These calculated values have been blurred a little, so none is exact.

Our approximate r2SCAN estimate of the binding energy for O_i^{•} + O_i^{•} ⇌ (O_i–O_i)^{••} (> 0 is attractive) for interstitial O next to interstitial O in monoclinic HfO2 (P21/c) is 0.23 eV.
If you need the segregation energy from bulk Ge for interstitial sodium at the interface of germanium grown on (111)-oriented silicon (1.95 x 10^14 cm^-2), approximate r2SCAN gives -0.1 eV.
Turning to the SiO2(100) [I-42d]/ScAlO3(100) heterojunction, the approximate r²SCAN+rVV10 with HSE06 band edges valence-band offset (SiO2 minus ScAlO3) amounts to -2.11 eV.
When a pair made of substitutional B on the Mg site and substitutional B on the Mg site in MgO (magnesium oxide) (Fm-3m) is treated with approximate r2SCAN, the metastable (1+/0) level relative to the valence band maximum is 1.7 eV.
Applied to the Σ7(123) GB of Ir co-doped with P (interstitial position 2) and C (interstitial position 3), approximate LDA (VASP, on a learned potential's structure, mesh ang: 32) gives the energy of segregation per defect as about -1.18 eV.
Property: energy of segregation from the bulk; system: the indium atom replacing silicon at film site 1, with 3 titanium and 3 silicon neighbours, in wide sample 5 of an amorphous Ti0.50Si0.50 contact to silicon; approximate r²SCAN (VASP, unrelaxed, spin orbit: False) value: about -0.7 eV.
What does approximate r2SCAN give for the lowest site segregation energy ΔE_seg of gold containing dissolved osmium at 900 kelvin? about -0.3 eV.
Note that the approximate HSE06 barrier to migration along the (0 0 1) plane for interstitial S (S_i) diffusion in GaN (gallium nitride) (P63mc, wurtzite, q = 0) is 1.37 eV.
In approximate HSE06, the (3−/5−) level relative to the valence band maximum associated with a pair made of substitutional Ge on the Y site and substitutional Al on the Y site in cubic Y2O3 (remark: some electrons of Al_Y–Ge_Y(-3) may be the host's own; some electrons of Al_Y–Ge_Y(-5) may be the host's own; Al_Y–Ge_Y(-5) may not be converged) is 5.68 eV.
In the case of a pair made of a Ga-site vacancy and substitutional Zn on the Ga site in CuAu-I ordered In0.5Ga0.5As (chemically ordered alloy) (remark: Zn_Ga–v_Ga(-1) can rearrange into a lower defect; Zn_Ga–v_Ga(-2) is lower with its parts further apart; the host may rearrange around Zn_Ga–v_Ga(-2); Zn_Ga–v_Ga can rearrange into a lower defect), the (1−/2−) level's depth below the conduction band minimum from approximate HSE06 is -0.29 eV.
For the A15 W(100)/KAlF4(001) contact (remark: this method failed a lab check: a barrier's change between two metals on one substrate), the n-SBH expected from approximate r²SCAN+rVV10 with HSE06 band edges is 4.18 eV.
Density functional theory with approximate r2SCAN puts the diffusion activation energy for Cu migration by the vacancy mechanism in Au (Fm-3m, fcc, on Au's site, paired with a vacancy of Au) at about 1.21 eV.
Result for a pair made of an O interstitial defect and a Si-site vacancy in β-Si3N4 (P63/m) (remark: v_Si–O_i(0) can rearrange into a lower defect; v_Si–O_i(-1) can rearrange into a lower defect; v_Si–O_i can rearrange into a lower defect), approximate HSE06 level, (0/1−) level relative to the valence band maximum: 1.40 eV.
In the approximate r2SCAN description of Sr on Hf's site next to a vacancy of O in monoclinic HfO2 (P21/c), the ΔE relative to the closest pair (lowest found, q = 0, d = 4.52 Å) is about 1.18 eV.
The approximate HSE06 number for the (2+/1+) level's depth below the conduction band minimum of a pair made of an O-site vacancy and substitutional Zr on the Hf site in m-HfO2 is 2.2 eV.
With approximate HSE06, the segregation energy from bulk Si for a substitutional Sb impurity (Ge or Si site) at the Si0.75Ge0.25-on-Si(001) interface (1.69 x 10^14 cm^-2) (remark: the alloy is an ordered stand-in) is about -0.02 eV.
Q: What is the approximate HSE06 binding energy for neutral pair from neutral constituents (> 0 is attractive) for Ga on Al's site next to interstitial O in alpha-Al2O3 (R-3c)? A: -0.2 eV.
Result for vacancy-mediated Si diffusion on the Ni sublattice in Ni (Fm-3m, fcc), approximate r2SCAN level, diffusion activation energy: about 2.53 eV.
